* Pt2SnSi [Pmn21, #31]: ML-DFT-r2SCAN shear modulus 58 GPa
* Cu(NbO3)2 [Pmn21, #31]: ML-DFT-r2SCAN hole mass 8.1 m_e
* In0.5625Al0.4375As/GaAs0.1875Sb0.8125 on InAs(001): ML-HSE06 + spin-orbit coupling (remark: this method failed a lab check) electron barrier from the first layer into the second 0.15 eV
* Hf8O3C2(001) [C2/m, #12]: ML-DFT-r2SCAN work function 3.82 eV
* amorphous Si54Ti39Ta7 oxynitride with 14% N: ML-DFT-r2SCAN (remark: a learned potential made the glass) formation energy -2.64 eV/atom
* Sr3Ca2Si2N6 [C2/c], N on Si's site, in the growth that favours it most: ML-r2SCAN with HSE06 band edges (remark: further charges may be stable) formation energy with Fermi level in mid gap 4.54 eV
* La2Tm3Ru2(12-2) [P-1, #2]: ML-DFT-r2SCAN work function 2.87 eV
* a-Al0.97Ti0.03O1.515: ML-DFT-r2SCAN (remark: a learned potential made the glass) static dielectric constant 8.8
* Ba3LaScS6 [R-3c]: ML-r2SCAN and r2SCAN+rVV10 electronic permittivity 5.40
* AlZn6B3O12 [P-1], (10-2) surface: ML-r2SCAN+U+rVV10 ionization energy 6.57 eV
* Er2Ta3Al4FeB2(010) [Cm, #8]: ML-RPBE adsorption energy of O by RPBE -2.59 eV
* Bi(0001)/SiO2(100) (rutile structure) interface: ML-r2SCAN+rVV10 with HSE06 band edges electron barrier 2.01 eV